Machine-learning estimates, not calculations

According to ML-estimated r2SCAN+rVV10, ThOS (001) on PrOI (001) has a work of separation of 0.48 J/m².
According to ML-estimated r2SCAN+rVV10, LaN (100) on Bi2O2S (011) has a work of separation of 1.11 J/m².
At the ML-estimated r2SCAN+rVV10 level, LaRu2 (110) on TiW (110) [bcc (110)] shows a work of separation of 4.6 J/m².
At the ML-estimated r2SCAN+rVV10 level, PtSn (10-10) on MoN (10-10) shows a work of separation of 1.74 J/m².
According to ML-estimated r2SCAN+rVV10, ZrRu (111) on Ti2C (111) has a work of separation of 4.62 J/m².
According to ML-estimated r2SCAN+rVV10, Zr2Si (101) on Ni3Sn4 (100) has a work of separation of 3.28 J/m².
At the ML-estimated r2SCAN+rVV10 level, ZrN (100) on Ho2O2Se (0001) (remark: this method failed a lab check: work of separation) shows a work of separation of 1.85 J/m².
According to ML-estimated r2SCAN+rVV10, the AlPO4 (10−12) (berlinite structure)–TiAl (101) interface (remark: this method failed a lab check: a work of adhesion's change between two substrates) has a work of separation of 1.16 J/m².
At the ML-estimated r2SCAN+rVV10 level, InS (101) on PbI2 (0001) shows a work of separation of 0.23 J/m².
At the ML-estimated r2SCAN+rVV10 level, NdAlO3 (10-14) on AlNbO4 (110) shows a work of separation of 1.63 J/m².
According to ML-estimated r2SCAN+rVV10, Fm-3m Au(110) on I4/mcm Co2B(101) has a work of separation of 2.97 J/m².
At the ML-estimated r2SCAN+rVV10 level, SrPd2 (100) on HoN (100) (remark: this method failed a lab check: work of separation) shows a work of separation of 1.48 J/m².
According to ML-estimated r2SCAN+rVV10, PtSi (100) on TiSe2 (0001) has a work of separation of 0.86 J/m².
According to ML-estimated r2SCAN+rVV10, I41/amd Sn(100) on Im-3m V(110) has a work of separation of 3.03 J/m².
According to ML-estimated r2SCAN+rVV10, C2/m Ni3Sn4(20-1) on P-3m1 La2O2S(0001) (remark: this method failed a lab check: work of separation) has a work of separation of 0.85 J/m².
According to ML-estimated r2SCAN+rVV10, R-3m Bi2Se3(0001) on P-3m1 Nd2O2Se(0001) has a work of separation of 0.56 J/m².
According to ML-estimated r2SCAN+rVV10, Hf2Ge (112) on InTaO4 (010) (remark: this method failed a lab check: work of separation) has a work of separation of 2.8 J/m².
According to ML-estimated r2SCAN+rVV10, IrO2 (110) on Ti6O (0001) has a work of separation of 6.59 J/m².
According to ML-estimated r2SCAN+rVV10, FeB (001) on NaCl (100) (remark: this method failed a lab check: work of separation) has a work of separation of 0.42 J/m².
According to ML-estimated r2SCAN+rVV10, Mo (110) on Dy (10-11) has a work of separation of 3.36 J/m².
At the ML-estimated r2SCAN+rVV10 level, I4/mmm Pa(101) on R-3m GeSb2Te4(0001) (remark: this method failed a lab check: work of separation) shows a work of separation of 2.21 J/m².
At the ML-estimated r2SCAN+rVV10 level, SnSe2 (0001) on MgAl2C2 (0001) shows a work of separation of 0.66 J/m².
According to ML-estimated r2SCAN+rVV10, Hf3AlN (010) on AuZn (100) has a work of separation of 4.03 J/m².
According to ML-estimated r2SCAN+rVV10, I41/amd WB(001) on I4/mmm Sr3Ti2O7(001) (remark: this method failed a lab check: work of separation) has a work of separation of 1.1 J/m².
According to ML-estimated r2SCAN+rVV10, Pm-3m NbRh3(110) on P42/mnm Ti2N(111) has a work of separation of 5.01 J/m².
At the ML-estimated r2SCAN+rVV10 level, NbP (001) on triclinic HfZrO4 (101) [baddeleyite (-101)] (remark: this method failed a lab check: work of separation) shows a work of separation of 2.45 J/m².
According to ML-estimated r2SCAN+rVV10, Ca (100) on IrO2 (101) has a work of separation of 3.75 J/m².
At the ML-estimated r2SCAN+rVV10 level, ScAl3 (100) on TiSi2 (010) (Cmcm) shows a work of separation of 2.95 J/m².
At the ML-estimated r2SCAN+rVV10 level, KTbS2 (10-14) on Cs2O (10-14) shows a work of separation of 0.7 J/m².
At the ML-estimated r2SCAN+rVV10 level, CdP2 (010) on Bi12GeO20 (100) shows a work of separation of 0.81 J/m².
At the ML-estimated r2SCAN+rVV10 level, CoGa (110) on cubic CdS (110) (remark: this method failed a lab check: work of separation) shows a work of separation of 1.31 J/m².
According to ML-estimated r2SCAN+rVV10, WC (11-20) on Ca2SiO4 (100) (remark: this method failed a lab check: work of separation) has a work of separation of 1.8 J/m².